Machine-learning estimates, not calculations

| crystal | theory | remark | result |
|---|---|---|---|
| film of Nb5N6(0001) on ditantalum nitride (0001) | estimated r²SCAN+rVV10 | - | work per unit area to separate the interface into two free surfaces 2.92 J/m2 |
| film of nickel monosilicide (001) on RbPrSe2(10-11) | estimated r²SCAN+rVV10 | this method failed a lab check: work of separation | work per unit area to separate the interface into two free surfaces 0.76 J/m2 |
| P63/mmc Ru(10-10) on F-43m CdS(110) | estimated r²SCAN+rVV10 | this method failed a lab check: work of separation | work per unit area to separate the interface into two free surfaces 2.06 J/m2 |
| film of tantalum ditelluride (20-1) on titanium diantimonide (112) | estimated r²SCAN+rVV10 | - | work per unit area to separate the interface into two free surfaces 0.63 J/m2 |
| film of scandium monoselenide (100) on cesium(110) | estimated r²SCAN+rVV10 | - | work per unit area to separate the interface into two free surfaces 0.39 J/m2 |
| film of tetrapalladium sulfide (100) on triiron aluminide (110) | estimated r²SCAN+rVV10 | - | work per unit area to separate the interface into two free surfaces 4.06 J/m2 |
| film of thorium(100) on ThNi2(0001) | estimated r²SCAN+rVV10 | - | work per unit area to separate the interface into two free surfaces 3.89 J/m2 |
| molybdenum(110)/indium tantalate (010) interface | estimated r²SCAN+rVV10 | this method failed a lab check: a work of adhesion's change between two substrates | reversible work per unit area to separate the interface into two free surfaces 2.37 J/m2 |
| NiAl(110) on LiF(001) (rock salt structure) | estimated r²SCAN+rVV10 | this method failed a lab check: a work of adhesion's change between two substrates | reversible work per unit area to separate the interface into two free surfaces 0.37 J/m2 |
| film of titanium dioxide (101) [I41/amd] on CaGeN2(110) | estimated r²SCAN+rVV10 | - | work per unit area to separate the interface into two free surfaces 1.17 J/m2 |
| P-3m1 Ti2O(0001) on Im-3m Ta(110) | estimated r²SCAN+rVV10 | - | work per unit area to separate the interface into two free surfaces 4.7 J/m2 |
| film of HfMo2(110) on palladium(110) | estimated r²SCAN+rVV10 | - | work per unit area to separate the interface into two free surfaces 5.46 J/m2 |